Predictions of a model fitted to DFT

When a dilute Sc solute in Sb [No. 166] is calculated with ML-r2SCAN+rVV10, the impurity solution energy relative to its pure element is -0.7 eV.
When bilayer CrTe₂ is calculated with ML-r2SCAN+rVV10 (remark: this method failed a lab check), the interfacial work of separation is 0.51 J m-2.